Estimates for ideal, clean interfaces

I-42m V3S(110) grown on P6_3/mmc Tb(0001)
functional: ML-r²SCAN+rVV10
separation work: 2.92 J/m2